ML estimates for materials that may not exist.

With ML-HSE06 with spin–orbit coupling, we obtain for the In₀.₃₇₅Al₀.₃₇₅Ga₀.₂₅As–AlAs heterointerface, strained to InP (001) (remark: this method failed a lab check) a conduction-band offset (second layer minus the first layer) of 0.22 eV. Calculations on Sr₂AuZn₄Si₃ (space group P3̄m1) with ML-r2SCAN yield a formation energy per atom of -0.38 eV atom⁻¹. Calculations on a neutral missing silver atom in PdAg₂S (space group Cmcm) (μ_Ag at the Ag-rich limit) with ML-r2SCAN yield an E_form of 0.36 eV. With ML-HSE06, we obtain for SrBi₂Te₄ (space group P1) a predicted VBM–CBM gap of 1.09 eV. With ML-r2SCAN, we obtain for the (112̄0) surface of Ba₃In(LaO₃)₃ (space group R3̄) (from the bulk band edges) a VBM depth below vacuum of 3.74 eV. With ML-r2SCAN, we obtain for the (101) surface of Y₂TiPd₃Zn₃ (space group Pnma) a WF of 3.52 eV. Calculations on Cs9LuPd3SeF19 (space group P21) with ML-r2SCAN yield an average electron effective mass of 15.0 m_0. Calculations on amorphous Si₀.₄₅B₀.₄₃La₀.₁₂O₁.₇₃ with ML-r²SCAN+rVV10 (remark: a learned potential made the glass) yield a density ρ of 2.73 g/cm³.